According to ML-HSE06 with spin–orbit coupling, the junction between In$_x$Ga$_{1-x}$As (x = 0.5625) and AlSb (substrate: Zn$_{0.25}$Cd$_{0.75}$Se(001)) (remark: this method failed a lab check) has an electron barrier from the first layer into the second of 1.1 eV. According to ML-HSE06 with spin–orbit coupling, the junction between InAs and In$_{0.5}$Al$_{0.4375}$Ga$_{0.0625}$As (substrate: GaAs$_{0.375}$Sb$_{0.625}$(001)) (remark: this method failed a lab check) has an electron barrier from the first layer into the second of 0.6 eV. At the ML-HSE06 with spin–orbit coupling level, Al0.75Ga0.25As0.8125P0.1875/In0.375Al0.625As on Al0.8125Ga0.1875As(001) (remark: this method failed a lab check) shows an electron barrier from the first layer into the second of 0.1 eV. At the ML-HSE06 with spin–orbit coupling level, the junction between Ge and Hg$_{0.125}$Zn$_{0.875}$S$_{0.0625}$Se$_{0.9375}$ (substrate: GaAs(001)) (remark: this method failed a lab check) shows an electron barrier from the first layer into the second of -0.1 eV. At the ML-HSE06 with spin–orbit coupling level, the junction between Al$_x$Ga$_{1-x}$Sb (x = 0.875) and AlAs$_{1-x}$Sb$_x$ (x = 0.4375) (substrate: AlAs$_{0.25}$Sb$_{0.75}$(001)) (remark: this method failed a lab check) shows an electron barrier from the first layer into the second of -0.3 eV. At the ML-HSE06 with spin–orbit coupling level, the junction between In$_{0.3125}$Al$_{0.25}$Ga$_{0.4375}$As and AlSb (substrate: InP(110)) (remark: this method failed a lab check) shows an electron barrier from the first layer into the second of 0.5 eV. At the ML-HSE06 with spin–orbit coupling level, the junction between In$_x$Ga$_{1-x}$As (x = 0.875) and AlAs (substrate: GaSb(001)) (remark: this method failed a lab check) shows an electron barrier from the first layer into the second of 0.8 eV. At the ML-HSE06 with spin–orbit coupling level, the junction between ZnSe$_{1-x}$Te$_x$ (x = 0.1875) and In$_x$Al$_{1-x}$P (x = 0.25) (substrate: GaP$_{0.75}$Sb$_{0.25}$(001)) (remark: this method failed a lab check) shows an electron barrier from the first layer into the second of -0.1 eV. At the ML-HSE06 with spin–orbit coupling level, the junction between Al$_{0.5}$Ga$_{0.5}$As$_{0.625}$Sb$_{0.375}$ and In$_{0.6875}$Ga$_{0.3125}$P$_{0.5625}$Sb$_{0.4375}$ (substrate: In$_{0.25}$Ga$_{0.75}$As(001)) (remark: this method failed a lab check) shows an electron barrier from the first layer into the second of -0.5 eV. According to ML-HSE06 with spin–orbit coupling, the junction between Hg$_{0.625}$Zn$_{0.375}$S$_{0.8125}$Te$_{0.1875}$ and Hg$_{0.375}$Mg$_{0.625}$S$_{0.625}$Se$_{0.375}$ (substrate: Zn$_{0.0625}$Cd$_{0.9375}$S(001)) (remark: this method failed a lab check) has an electron barrier from the first layer into the second of 0.6 eV. At the ML-HSE06 with spin–orbit coupling level, the junction between InAs and GaAs$_{1-x}$Sb$_x$ (x = 0.4375) (substrate: In$_{0.75}$Al$_{0.25}$As(110)) (remark: this method failed a lab check) shows an electron barrier from the first layer into the second of 0.3 eV. At the ML-HSE06 with spin–orbit coupling level, GaAs0.3125P0.6875/AlAs0.0625P0.9375 on GaP(001) (remark: this method failed a lab check) shows an electron barrier from the first layer into the second of -0.6 eV.